Formula; Symmetry; Functional; Estimated band gap [eV]
tetragonal La2AgInTe5; #131; ML-DFT-HSE06; 0.72
orthorhombic LiHgPu2O8; #65; ML-DFT-HSE06; 1.68
tetragonal Cs2Sn4TeI8; #87; ML-HSEsol; 2.01
monoclinic B4Te3S4; #12; ML-GW (G0W0 from r²SCAN); 1.89
rhombohedral Ba3AlRhO6; #167; ML-DFT-HSE06; 4.04
trigonal GeZnSb2; #156; ML-DFT-HSE06; 0.00
orthorhombic Cu2ZrO4; #74; ML-DFT-HSE06; 2.52
Fr3CsAl24N20O8; P21/c; ML-DFT-HSE06; 3.62
triclinic C12H9Cl4VO; #2; ML-DFT-HSE06; 2.69
orthorhombic Hf2MgGe4O13; #33; ML-DFT-HSE06; 5.38
hexagonal PbBe3O4; #190; ML-DD-r²SCANH with spin-orbit coupling; 4.65
Y3O4F; C2/c; ML-DFT-HSE06; 5.87
Bi2I; Cmcm; ML-DFT-HSE06; 0.00
monoclinic K4Te3O9; #5; ML-DFT-HSE06; 3.76
Al2MoO7; P3; ML-DFT-HSE06; 3.10
orthorhombic Mg13NbV6F40; #47; ML-DFT-HSE06; 2.25
trigonal Pu3I7Br; #156; ML-DFT-HSE06; 0.03
monoclinic InAlSnO4; #12; ML-GW (G0W0 from r²SCAN); 3.46
orthorhombic Ra2PO2N2H; #62; ML-DFT-HSE06; 4.36
rhombohedral ZnAl10O16; #160; ML-GW (G0W0 from r²SCAN); 7.85
Sb2OTe2; Cmc21; ML-DFT-HSE06; 0.49
trigonal ZnCaMg2Sn2; #156; ML-DFT-HSE06; 0.00
monoclinic Ra2Li7Eu7As7S22; #14; ML-DFT-HSE06; 1.70
tetragonal TaTiFe2Te8; #121; ML-DFT-HSE06; 0.00
triclinic Tl4CaTe3; #1; ML-DD-RSH-CAM with spin-orbit coupling; 0.91
Al2CrV3O12; C2/m; ML-DFT-HSE06; 2.72
honeycomb sodium iridate; -; ML-DFT-HSE06; 1.19
orthorhombic ZnAlAsS; #31; ML-DD-RSH-CAM with spin-orbit coupling; 2.81
monoclinic PaAgSnPo2Te; #12; ML-DFT-HSE06; 0.74
orthorhombic Li8Cr7FeO16; #42; ML-DFT-HSE06; 3.28
monoclinic Na6Sn2S7; #15; ML-DD-r²SCANH with spin-orbit coupling; 4.23
monoclinic BaSr2Mo4O9; #12; an ML model of an optimally tuned hybrid; 2.21